These calculated values have been blurred a little, so none is exact

crystal & symmetry & case & functional & remark & result \\
\hline
baddeleyite-type HfO2 & - & N on O's site next to Sn on Hf's site & approximate HSE06 & - & binding energy (positive if they attract) (between neutral defects) 0.28 eV \\
α-Al2O3 & - & nearest-neighbour configuration of the Cl_O substitutional defect and Mg at a site normally held by Al & approximate HSE06 & - & fixed-charge binding energy (q = 0) 0.55 eV \\
HfZrO4 & Pc & nearest-neighbour configuration of the Y-on-Zr substitution and one C atom in place of a host O atom, an ordered alloy & approximate HSE06 & - & energy released by the reaction C_O(-2) + Y_Zr(-1) → C_O–Y_Zr(-3) -0.97 eV \\
InGaZnO4 & P2/m & 1NN complex of N at a site normally held by O with an extra F atom between lattice sites, an ordered alloy & approximate HSE06 & N_O–F_i can rearrange into a lower defect; F_i can rearrange into a lower defect & binding energy of the pair in charge state -1 -0.14 eV \\